Compound & Space group & System & Method & Surface energy σ [J m-2] \\
\hline
triclinic Al$_{3}$ScO$_{6}$ & No. 2 & (001) slab & ML-DFT (r2SCAN) & 0.90 \\